However they are worded, all statements below give machine-learned estimates of the named method's results, not calculations or measurements. Some random noise has been added.

Method: ML-predicted r2SCAN; property: dopant segregation energy; structure: the W_i defect where HfZn2 meets Si(001) (remark: an idealized interface); value: -2.7 eV.
In the case of substitutional S on the Si site at the junction of TiNi2Ga (relaxed from COD 1522461) and Si(111) (remark: an idealized interface), the segregation energy per dopant atom from ML-predicted r2SCAN is -1.6 eV.
Turning to the interface between W(110) and Fe2P-type Pd2Si(10-11) containing 8.2e14 O atoms per square centimetre (remark: this method has passed no lab check, and failed one on pairs that react), the ML-predicted r2SCAN+rVV10 relaxed interfacial work of separation amounts to 1.63 J/m2.
The value we adopt for the ML-predicted HSE06 binding energy (drop in energy from two distant neutral defects to one neutral pair) of a defect pair in germanium with Cu at an interstitial site next to Ca on the Ge sublattice is about 2.6 eV.
For the Na_i defect and Te occupying one O site side by side in monoclinic HfO2, the pairing energy (isolated neutral defects minus neutral pair, positive if bound) at the ML-predicted HSE06 level of theory is 0.0 eV.
For reference, the ML-predicted r2SCAN interfacial segregation energy (energy at the preferred interface site, taking the semiconductor interior as zero) for Zn on the Ge sublattice where Nb meets Ge(001) (remark: an idealized interface) is -1.11 eV.
ML-predicted HSE06 | the 1NN complex of Nb occupying one Ge site with one Al atom in an interstitial position in SiGe, ordered as zinc blende (the real alloy is random) | pairing energy (isolated neutral defects minus neutral pair, positive if bound) | 3.4 eV
For one Sc atom in an interstitial position in the interfacial region of TiAl2/Ge(001) (remark: an idealized interface), the segregation energy (minimum dopant energy over interface sites minus its energy within the semiconductor) expected from ML-predicted r2SCAN is -1.9 eV.
Based on ML-predicted r2SCAN, the interface segregation energy for one Al atom in an interstitial position at an interface site in the ErBi/Si(110) stack (remark: an idealized interface) is estimated at -3.0 eV.
[ML-predicted HSE06] The neutral-pair binding energy (positive when the pair is more stable than its separate neutral parts) for the first-neighbour pair formed by the Y-on-Ti substitution and Na on the Ti sublattice in SrTiO3 is about -1.43 eV.
Modelling the Mo(110)/tetragonal zirconia-type HfO2(001) interface after the addition of 6.3e14 atoms/cm² of O (remark: this method failed a lab check: a work of adhesion's change between two substrates) with ML-predicted r2SCAN+rVV10, one finds that the relaxed work of adhesion is 2.35 J/m2.
Note on the CuAu(101)/Ru-ended RuSi(111) (caesium chloride structure) stack with 5.9 atoms of H per square nanometre between the layers (remark: not checked against measurements): relaxed separation work (lower of the values for leaving the impurity on the film or on the substrate) with ML-predicted r2SCAN is about 1.9 J/m².
For the SeBiV complex in germanium, the total binding energy (energy released on assembling the neutral cluster from isolated neutral defects) expected from ML-predicted HSE06 is 3.7 eV.
The ML-predicted HSE06 prediction for the defect-defect binding energy of silicon with substitutional Ag sitting right next to a substitutional Sn atom (remark: all defects neutral) is about 0.2 eV.
The value we adopt for the ML-predicted HSE06 pair binding energy (neutral charge states, negative if unbound) of substitutional Zn on the Ge site with substitutional Br on the Si site as its nearest neighbour in SiGe (F-43m) is 2.7 eV.
For a complex of As occupying one Ge site and Li at a site normally held by Si at nearest-neighbour separation in SiGe (remark: all defects neutral), the ML-predicted HSE06 defect-pair binding energy is about 1.89 eV.
